| Compound | Space group | Theory | Lowest plasmon [eV] |
|---|---|---|---|
| LiNiGa5 | P4/mmm | ML-r2SCAN meta-GGA | 14.5 |
| Sr2Pd3InY4 | P-4m2 | ML-r2SCAN meta-GGA | 11.0 |
| Pd2SnS3 | P-3m1 | ML-r2SCAN meta-GGA | 19.0 |
| Sc8Ir2Pd | Imm2 | ML-r2SCAN meta-GGA | 12.8 |
| Ca3Rh4In7 | P3121 | ML-r2SCAN meta-GGA | 12.1 |
| Sc2ZrNi3 | Cmmm | ML-r2SCAN meta-GGA | 13.7 |
| SrCd2PtN | I4mm | ML-r2SCAN meta-GGA | 9.4 |
| CdAu2GeTe4 | I-42m | ML-r2SCAN meta-GGA | 13.6 |
| Sc6InBi2Te3 | Cmmm | ML-r2SCAN meta-GGA | 15.6 |
| Ag3Zn11 | I41/amd | ML-r2SCAN meta-GGA | 11.2 |
| Hf2ZnSi3 | Fmmm | ML-r2SCAN meta-GGA | 18.4 |
| Mg8MnAl2 | C2/m | ML-r2SCAN meta-GGA | 12.1 |
| Y6MgZn5 | Cmmm | ML-r2SCAN meta-GGA | 12.5 |
| Sc2CoV8 | P6/mmm | ML-r2SCAN meta-GGA | 11.0 |
| Rh3NiIn4 | P4/mmm | ML-r2SCAN meta-GGA | 12.3 |
| V8Co3Ge6C | C2/m | ML-r2SCAN meta-GGA | 20.2 |
| Nd2Pt3AlGe4 | P-4m2 | ML-r2SCAN meta-GGA | 15.8 |
| ScSi2Cu | P4mm | ML-r2SCAN meta-GGA | 17.0 |
| Hf5Zn3N | P63/mcm | ML-r2SCAN meta-GGA | 16.2 |
| La2Zn4InP3 | P-4m2 | ML-r2SCAN meta-GGA | 13.8 |
| Ba2ScZr3N6 | Pm | ML-r2SCAN meta-GGA | 1.5 |
| ScTc3Ge2 | P3m1 | ML-r2SCAN meta-GGA | 20.2 |
| La2Al5Ir2Rh4W3 | C2/m | ML-r2SCAN meta-GGA | 16.1 |
| LaMgPdZn2 | Imm2 | ML-r2SCAN meta-GGA | 11.5 |